Throughout this document, values are a machine-learned model's estimates of what the named functional would produce, not calculations or measurements. Some random noise has been added.

[surrogate r2SCAN+rVV10] The relaxed film-substrate work of separation for Pd(111) in contact with rock salt-type BaO(001) across an interface containing 3/4 ML of C (remark: this method failed a lab check: a work of adhesion's change between two substrates) is 2.12 J/m².
We consider Si3N4(0001) (α-silicon nitride structure) coated with Ir(111), with F impurities at 1.3e15 cm⁻² at the boundary (remark: this method failed its lab check), for which the surrogate r2SCAN+rVV10 relaxed work of separation is about 0.9 J/m2.
What does surrogate r2SCAN+rVV10 give for the relaxed work of separation (cost per unit area of detaching the film, with the impurity on the more favourable face) of the interface between Ta(110) and AlF3(01-12) (rhombohedral trifluoride structure) containing 1.0e15 atoms/cm² of S (remark: this method failed a lab check: a work of adhesion's change between two substrates)? about 0.25 J/m2.
For the Al(111)/V-ended aluminium diboride-type VB2(0001) boundary decorated with 9.7 atoms/nm² of N (remark: this method has passed no lab check, and failed one on pairs that react), the surrogate r2SCAN+rVV10 relaxed separation work is 3.2 J/m².
